{"formula": "SbMo2P4Pd7", "sg": "Imma, orthorhombic", "xc": "ML-r2SCAN", "permittivity at 633 nm (ε2)": 22}